Calculated results with some random noise added

Q: What does approximate DFT-HSE06 give for the (Mg_Hf + V_O) complex in m-hafnium oxide?
A: The E_bind (positive means attraction) for neutral pair from neutral constituents is 6.93 eV.

Task: estimate the approximate DFT-HSE06 result for Cl on O's site next to Cl on O's site in β-Ga2O3 (C2/m).
Answer: E_bind (positive means attraction) for Cl_O⁺¹ + Cl_O⁺¹ -> (Cl_O–Cl_O)⁺² -0.15 eV